{"compound": "Pa-3 MgTe2(110) on I222 Ag2BaSnSe4(001)", "method": "ML-r²SCAN+rVV10 with HSE06 band edges", "valence offset (film less substrate) [eV]": -0.70}
{"compound": "SrGa2Te4(010)/MnF2(100)", "method": "ML-r²SCAN+rVV10 with HSE06 band edges", "valence offset (film less substrate) [eV]": 2.64}
{"compound": "SrIn2P2(0001)/WS2(0001)", "method": "ML-r²SCAN+rVV10 with HSE06 band edges", "valence offset (film less substrate) [eV]": 0.71}
{"compound": "Mg2SiO4(101)/CsPbF3(100)", "method": "ML-r²SCAN+rVV10 with HSE06 band edges", "valence offset (film less substrate) [eV]": -1.93}
{"compound": "Sr2NBr(10-14)/monoclinic Al2O3(100)", "method": "ML-r²SCAN+rVV10 with HSE06 band edges", "valence offset (film less substrate) [eV]": 3.19}
{"compound": "Sm2O2Se(01-11)/AgScSe2(10-10)", "method": "ML-r²SCAN+rVV10 with HSE06 band edges", "remark": "4f levels left out", "valence offset (film less substrate) [eV]": -0.74}
{"compound": "LaYO3(110)/GeSe(001)", "method": "ML-r²SCAN+rVV10 with HSE06 band edges", "valence offset (film less substrate) [eV]": -2.58}
{"compound": "Li2S(111)/GaAs(111)B", "method": "ML-r²SCAN+rVV10 with HSE06 band edges", "valence offset (film less substrate) [eV]": -1.94}
{"compound": "I41/amd Mg2NF(101) on Cc Ga2Se3(010)", "method": "ML-r²SCAN+rVV10 with HSE06 band edges", "valence offset (film less substrate) [eV]": -0.53}
{"compound": "KH(100)/rhombohedral BaTiO3(11-20)", "method": "ML-r²SCAN+rVV10 with HSE06 band edges", "valence offset (film less substrate) [eV]": 1.75}
{"compound": "Cmcm InPO4(010) on P31c Si3N4(10-10)", "method": "ML-r²SCAN+rVV10 with HSE06 band edges", "valence offset (film less substrate) [eV]": -1.45}
{"compound": "Ba3V2O8(0001)/GaAs(111)A, lattice match 2", "method": "ML-r²SCAN+rVV10 with HSE06 band edges", "valence offset (film less substrate) [eV]": -3.94}
{"compound": "P-3m1 MgO2H2(0001) on Fm-3m BaS(100)", "method": "ML-r²SCAN+rVV10 with HSE06 band edges", "valence offset (film less substrate) [eV]": -1.81}
{"compound": "SrF2(110)/rhombohedral Al2O3(11-23)", "method": "ML-r²SCAN+rVV10 with HSE06 band edges", "valence offset (film less substrate) [eV]": -2.37}
{"compound": "La2O2S(01-11)/GdGaO3(001)", "method": "ML-r²SCAN+rVV10 with HSE06 band edges", "remark": "4f levels left out", "valence offset (film less substrate) [eV]": 1.09}
{"compound": "K2S3(010)/Cu2CdSnS4(001)", "method": "ML-r²SCAN+rVV10 with HSE06 band edges", "valence offset (film less substrate) [eV]": -0.13}